Predictions of a model fitted to DFT for possibly hypothetical materials.

Within ML-DFT-PBEsol, the hexagonal BaCuGe (10-12) surface in P6_3/mmc is found to have a work function of 3.06 eV.
the hexagonal Rb3Si4 (10-12) surface in P-6m2 was studied in ML-DFT-r2SCAN, where its work function equals 2.07 eV.
the cubic Bi3Lu4Te (110) surface in Pm-3m was studied in ML-r²SCAN+rVV10, where its work function equals 3.56 eV.
Within ML-DFT-r2SCAN, the monoclinic Ba3Cu2Ni4 (010) surface in C2/m is found to have a work function of 2.55 eV.